Output of a DFT surrogate:

## interface between Mo3Si and AlN(000-1)
ML-r2SCAN with HSE06 band edges results
remark: this method failed a lab check
φBn: 2.36 eV